Machine-learning estimates, not calculations

- fluorite-type calcium fluoride, fluorine-vacancy-assisted migration of fluorine-site nitrogen, singly negative: ML-r2SCAN migration barrier 1.42 eV
- anatase titanium dioxide, Cu_i diffusion, triply positive: ML-r2SCAN migration barrier 1.15 eV
- 4H-silicon carbide, defect pair of substitutional gallium on the silicon site and substitutional vanadium on the silicon site: estimated HSE06 pair binding energy for Ga_Si^{-1} + vanadium_Si^{+1} → (Ga_Si-vanadium_Si)^{0} (> 0 is attractive) 0.61 eV
- wurtzite GaN in P63mc, interstitial Ga next to interstitial Li: ML-HSE06 pair binding energy for Ga_i^{+3} + Li_i^{+1} → (Ga_i-Li_i)^{+4} (> 0 is attractive) -1.02 eV
- HfZrO4 in Pc, Ga on Hf's site next to La on Zr's site, an ordered alloy: estimated HSE06 pair binding energy for n-type limit, E_F = E_c (> 0 is attractive) -0.14 eV
- wurtzite aluminum nitride, silver–yttrium complex (Ag_Al–Y_Al): surrogate HSE06 pair binding energy for Ag_Al^{-2} + Y_Al^{0} → (Ag_Al-Y_Al)^{-2} (> 0 is attractive) 0.12 eV
- sinoite (disilicon dinitride oxide), sodium–cobalt complex (Na_Si–Co_i): ML-predicted HSE06 pair binding energy for neutral pair from neutral constituents (> 0 is attractive) 6.19 eV
- zincite (zinc oxide), nitrogen–iron complex (N_O–Fe_i): estimated HSE06 pair binding energy for N_O^{0} + Fe_i^{+2} → (N_O-Fe_i)^{+2} (> 0 is attractive) 1.44 eV
- h-boron nitride, chromium–manganese complex (Cr_i–Mn_i): ML-HSE06 (remark: shallow levels aren't counted) charge-state transition level (0/−1) referenced to the VBM 5.17 eV
- α-aluminum oxide, gallium–phosphorus complex (Ga_Al–P_O): estimated HSE06 (remark: shallow levels aren't counted) charge-state transition level (0/−1) under the CBM 4.57 eV
- C in Fd-3m, interstitial C next to interstitial Co: ML-estimated HSE06 (remark: shallow levels aren't counted) charge-state transition level (+1/0) referenced to the VBM 2.39 eV
- cubic gallium antimonide, strontium–vacancy complex (Sr_Ga–Vac_Sb): ML-HSE06 (remark: shallow levels aren't counted) charge-state transition level (0/−2) referenced to the VBM 0.59 eV
- baddeleyite (zirconium dioxide), indium–tantalum complex (In_Zr–Ta_Zr): ML-HSE06 pair binding energy for Fermi level at the host's own trapped hole's level (> 0 is attractive) -0.05 eV
- cubic boron arsenide, pair made of a copper-for-boron substitution and a magnesium-for-boron substitution: surrogate HSE06 pair binding energy for n-type limit, E_F = E_c (> 0 is attractive) -0.83 eV
- rutile tin dioxide, aluminum–calcium complex (Al_Sn–Ca_Sn): estimated HSE06 pair binding energy for Al_Sn^{-1} + Ca_Sn^{0} → (Al_Sn-Ca_Sn)^{-1} (> 0 is attractive) 0.9 eV
- zinc-blende GaAs in F-43m, Cu on Ga's site next to interstitial Mn: surrogate HSE06 pair binding energy for neutral pair from neutral constituents (> 0 is attractive) 2.12 eV
- bixbyite indium(III) oxide in #206, sodium–vacancy complex (Na_In–Vac_In): surrogate HSE06 pair binding energy for neutral pair from neutral constituents (> 0 is attractive) 1.99 eV
- rutile germania, Ca_i diffusion, doubly positive: surrogate HSE06 migration barrier 0.4 eV
- α-quartz SiO2 in P3221, C on O's site next to interstitial O: ML-predicted HSE06 (remark: shallow levels aren't counted) charge-state transition level (−2/−4) referenced to the VBM 7.21 eV
- o-hafnia in #29, copper–yttrium complex (Cu_Hf–Y_Hf): ML-HSE06 pair binding energy for Cu_Hf^{+1} + Y_Hf^{-1} → (Cu_Hf-Y_Hf)^{0} (> 0 is attractive) 0.95 eV
- diamond-cubic Ge in Fd-3m, Al on Ge's site next to Ru on Ge's site: ML-HSE06 pair binding energy for n-type limit, E_F = E_c (> 0 is attractive) 0.34 eV
- bulk 2H-molybdenum disulphide, Cu_i diffusion, doubly positive: ML-estimated r2SCAN migration barrier 0.66 eV
- zinc-blende aluminum arsenide, lanthanum–zinc complex (La_Al–Zn_Al): surrogate HSE06 pair binding energy for neutral pair from neutral constituents (> 0 is attractive) 0.15 eV
- antiferrodistortive STO, calcium–sodium complex (Ca_Ti–Na_i): ML-HSE06 (remark: shallow levels aren't counted) charge-state transition level (+1/−1) under the CBM 2.59 eV
- alpha-tin monoxide, lithium–vacancy complex (Li_Sn–Vac_O): ML-HSE06 (remark: shallow levels aren't counted) charge-state transition level (+1/−1) referenced to the VBM 0.58 eV
- YF3 in Pnma, Ta migration by the interstitial mechanism, orthorhombic, charge +1: surrogate r2SCAN migration barrier 1.51 eV
- IGZO in #10, silicon–lithium complex (Si_In–Li_i), alloy in an ordered configuration: ML-estimated HSE06 pair binding energy for Si_In^{+1} + Li_i^{+1} → (Si_In-Li_i)^{+2} (> 0 is attractive) -0.04 eV
- wurtzite beryllium oxide, fluorine–tellurium complex (F_O–Te_O): ML-estimated HSE06 (remark: shallow levels aren't counted) charge-state transition level (+2/+1) referenced to the VBM 1.51 eV
- diamond cubic Si in Fd-3m, Pd on Si's site next to Pd on Si's site: ML-HSE06 pair binding energy for neutral pair from neutral constituents (> 0 is attractive) 1.27 eV
- MgO in Fm-3m, vacancy of Mg next to interstitial Mn: ML-predicted HSE06 pair binding energy for Vac_Mg^{-2} + Mn_i^{+1} → (Vac_Mg-Mn_i)^{-1} (> 0 is attractive) 2.37 eV
- zinc-blende ZnS, Al_i diffusion, singly positive: surrogate r2SCAN migration barrier 1.07 eV
- ZB indium phosphide, arsenic–carbon complex (As_In–C_P): surrogate HSE06 (remark: shallow levels aren't counted) charge-state transition level (+1/0) referenced to the VBM 0.98 eV